crystal & theory & remark & Young's modulus [GPa] \\
\hline
amorphous Y-Ba-O-N (cation ratio Y:Ba = 96:4, N/(N+O) = 0.23) & ML-r2SCAN+rVV10 & a learned potential made the glass & 100 \\
amorphous Y-Hf-O-N (cation ratio Y:Hf = 53:47, N/(N+O) = 0.05) & ML-r2SCAN+rVV10 & a learned potential made the glass & 127 \\
amorphous Ge30Sb40S30 & ML-r2SCAN+rVV10 & a learned potential made the glass & 34.5 \\
amorphous TeGaHfOx (Te:Ga:Hf = 54:28:18) & ML-r2SCAN+rVV10 & a learned potential made the glass & 62 \\
amorphous Ge41As13Sb7Te39 & ML-r2SCAN+rVV10 & a learned potential made the glass & 31.0 \\
amorphous GaHfInOx (Ga:Hf:In = 58:23:19) & ML-r2SCAN+rVV10 & a learned potential made the glass & 121 \\
amorphous Se40Te60 & ML-r2SCAN+rVV10 & a learned potential made the glass & 17.3 \\
amorphous lanthanum hafnium zirconium oxide (Hf/(La+Hf+Zr) = 0.18, Zr/(La+Hf+Zr) = 0.06) & ML-r2SCAN+rVV10 & a learned potential made the glass & 89 \\
amorphous La-Mg-Al-O-N (cation ratio La:Mg:Al = 59:23:18, N/(N+O) = 0.3) & ML-r2SCAN+rVV10 & a learned potential made the glass & 87 \\
amorphous silicon zinc oxide (Zn/(Si+Zn) = 0.24) & ML-r2SCAN+rVV10 & a learned potential made the glass & 61 \\
amorphous Y59Si17B12Ti12 oxide & ML-r2SCAN+rVV10 & a learned potential made the glass & 102 \\
amorphous TaZnYOx (Ta:Zn:Y = 57:36:7) & ML-r2SCAN+rVV10 & a learned potential made the glass & 95 \\
amorphous Sb–Se–S (40 at.% Sb, 17 at.% Se and 43 at.% S) & ML-r2SCAN+rVV10 & a learned potential made the glass & 19.7 \\
amorphous titanium lanthanum oxide (La/(Ti+La) = 0.11) & ML-r2SCAN+rVV10 & a learned potential made the glass & 118 \\
amorphous Al34Hf26Zr24Si16 oxide & ML-r2SCAN+rVV10 & a learned potential made the glass & 130 \\
amorphous AlSrTiOx (Al:Sr:Ti = 45:37:18) & ML-r2SCAN+rVV10 & a learned potential made the glass & 80 \\
amorphous Ga28Si11Te61 & ML-r2SCAN+rVV10 & a learned potential made the glass & 25.8 \\
amorphous La–C–N–H (40 at.% La, 9 at.% C, 44 at.% N and 7 at.% H, density 2.951 g/cm³) & ML-r2SCAN+rVV10 & a learned potential made the glass & 137 \\
amorphous Si54Ca46 oxynitride with 32% N & ML-r2SCAN+rVV10 & a learned potential made the glass & 98 \\
amorphous Sn–S (57 at.% Sn and 43 at.% S) & ML-r2SCAN+rVV10 & a learned potential made the glass & 32.9 \\
amorphous AlSiTiOx (Al:Si:Ti = 65:20:15) & ML-r2SCAN+rVV10 & a learned potential made the glass & 129 \\
amorphous Fe–B–C (51 at.% Fe, 11 at.% B and 38 at.% C) & ML-r2SCAN & a learned potential made the glass; the modulus is about 15% above a fully relaxed glass's & 192 \\
amorphous Ge–Sb–Te–Se (35 at.% Ge, 12 at.% Sb, 11 at.% Te and 42 at.% Se) & ML-r2SCAN+rVV10 & a learned potential made the glass & 25.0 \\
amorphous Si46Sr32Y22 oxide & ML-r2SCAN+rVV10 & a learned potential made the glass & 73 \\
amorphous TeSiGaOx (Te:Si:Ga = 60:32:8) & ML-r2SCAN+rVV10 & a learned potential made the glass & 51.1 \\
amorphous Ti–La–Y (70 at.% Ti, 15 at.% La and 15 at.% Y) & ML-r2SCAN & a learned potential made the glass; the modulus is about 15% above a fully relaxed glass's & 51.9 \\
amorphous Co–Fe–Nb (47 at.% Co, 35 at.% Fe and 18 at.% Nb) & ML-r2SCAN & a learned potential made the glass; the modulus is about 15% above a fully relaxed glass's & 154 \\
amorphous Mo41N32H27 at 2.952 g/cm³ & ML-r2SCAN+rVV10 & a learned potential made the glass & 368 \\
amorphous Sb–P–Te–S (59 at.% Sb, 16 at.% P, 19 at.% Te and 6 at.% S) & ML-r2SCAN+rVV10 & a learned potential made the glass & 28.8 \\
amorphous Fe–As–Sb–Se (3 at.% Fe, 31 at.% As, 5 at.% Sb and 61 at.% Se) & ML-r2SCAN+rVV10 & a learned potential made the glass & 15.8 \\
amorphous GaSiZnNbOx (Ga:Si:Zn:Nb = 43:30:17:10) & ML-r2SCAN+rVV10 & a learned potential made the glass & 81 \\
amorphous TaSiOx (Ta:Si = 65:35) & ML-r2SCAN+rVV10 & a learned potential made the glass & 79 \\